compound	symmetry	system	method	remark	result
YB12/CdZnTe2 (001)	-	-	ML-r2SCAN with HSE06 band edges	this method failed a lab check	φ_Bn 0.6 eV
Ru (0001)/ML WSi2N4 junction	-	-	ML-r2SCAN+rVV10 with HSE06 band edges	this method failed a lab check	φ_Bn 1.0 eV
BaZrO3 (100) [Pm-3m] on MoP (10-11) [P-6m2], lattice match 4	-	-	ML-r2SCAN+rVV10	this method failed a lab check	W_sep 1.8 J/m^2
hexagonal Ca	P63/mmc, hexagonal	Sr as a dilute alloying solute	ML-r²SCAN	-	solution enthalpy referenced to the pure solute element 0.4 eV
orthorhombic TlInTaWO6(100) surface	Imma, orthorhombic	-	ML-r²SCAN	-	surface energy per unit area 0.8 J/m^2
Tl (0001)/ML GaS junction	-	-	ML-r2SCAN+rVV10 with HSE06 band edges	this method failed a lab check	φ_Bn 0.3 eV
cubic Ti2ReLa(110) surface	Fm-3m, cubic	-	ML-r²SCAN	-	O adsorption energy (r2SCAN) -3.0 eV
Si1−xGex (x = 0.46875)/Si1−xGex (x = 0.15625) heterojunction on a (001) Si0.75Ge0.25 substrate	-	-	ML-HSE06 + SOC	this method failed a lab check	conduction band offset (Si0.84375Ge0.15625 relative to Si0.53125Ge0.46875) -0.2 eV